Surrogate-model predictions

Formula; Space group; Case; Theory; Binding energy of the complex (positive = bound) for In_{Al}[0] + P_{O}[3+] ⇌ (In_{Al}-P_{O})[3+] [eV]
theta-Al2O3; C2/m; In on Al's site next to P on O's site; estimated HSE06; 0.48